Learned estimates of DFT results for known or invented materials (not calculations).

| crystal | space group | system | functional | remark | result |
|---|---|---|---|---|---|
| V5Rb3O14 | P31m | - | ML-HSE06, on the structure from r²SCAN | - | high-frequency dielectric constant (HSE06) 3.65 |
| Sn | I4_1/amd | Sr in dilute solid solution | ML-DFT (r2SCAN) | - | heat of solution with respect to the pure elemental solute -1.18 eV |
| ZnNi3Te4 | I-42m | (110) slab | ML-r²SCAN+rVV10 | - | specific surface energy 0.55 J/m2 |
| amorphous W0.58B0.42 (2.795 g/cc) | - | - | ML-r²SCAN+rVV10 | a learned potential made the glass | formation energy per atom (E_form) 0.30 eV atom⁻¹ |